compound; space group; system; method; remark; result
RaLa2Ta2Al2O12; P21/m; -; ML-HSE06; -; high-frequency relative permittivity 4.13
melt-quenched amorphous Se88Ga12; -; -; ML-r2SCAN+rVV10; a learned potential made the glass; Young's modulus 15.3 GPa
Cs5Tl3Be8Cr12O48; P1, no. 1; -; ML-r2SCAN+U; -; shear elastic modulus 15.2 GPa
Fm-3m SnF3(100) on Fd-3m Si(111), fit 4; -; -; ML-r2SCAN+rVV10; this method failed a lab check; work of separation 1.33 J/m^2
NiAlTeO6; P42nm, no. 102; -; ML-r2SCAN+U; -; electron effective mass 4.2 m₀
Cd2YO2N; Cmc21, no. 36; oxygen-on-nitrogen antisite (O_N); ML-DD-RSH-CAM; further charges may be stable; transition level ε(+1/0) measured from the VBM 2.25 eV
magnesium cadmium sulfide Mg3Cd4S7; P63, no. 173; vacancy on the sulfur sublattice (V_S); ML-r2SCAN+rVV10 with HSE06 band edges; further charges may be stable; transition level ε(0/-1) measured from the VBM 3.17 eV
C2/m CuAl(001) on P42/mnm SnO2(101), fit 3; -; -; ML-r2SCAN+rVV10; this method failed a lab check; work of separation 2.60 J/m^2
La4Y8Ga2BiAs9; R-3m, no. 166; -; ML-r2SCAN+rVV10; -; formation energy per atom -1.58 eV atom⁻¹
magnesium niobium boride MgNbB4; Immm, no. 71; (001) surface; ML-r2SCAN; -; surface energy per unit area 2.52 J/m^2
yttrium chromium carbide YCrC2; Amm2, no. 38; (100) surface; ML-RPBE; -; RPBE-calculated hydrogen adsorption energy ΔE_H* -0.88 eV
potassium tin oxide KSn4O8; I4/m, no. 87; -; ML-r2SCAN; -; unscreened plasma frequency 2.08 eV
copper thorium selenide Cu2ThSe3; Cmcm, no. 63; -; ML-HSE06; -; high-frequency relative permittivity 8.5
barium aluminum tantalum sulfide Ba2AlTaS6; R-3m, no. 166; -; ML-r2SCAN; -; electron effective mass 0.36 m₀
TlAsMoI6; P312, no. 149; -; ML-HSE06; -; estimated band-gap energy 1.46 eV
SrZr0.25Hf0.75O3/BaSnO3 heterojunction, strained to La0.5Bi0.5Al0.25In0.75O3 (001); -; -; an ML model of a dielectric-dependent hybrid + spin-orbit coupling; this method failed a lab check; conduction band lineup (BaSnO3 measured from SrZr0.25Hf0.75O3) -3.01 eV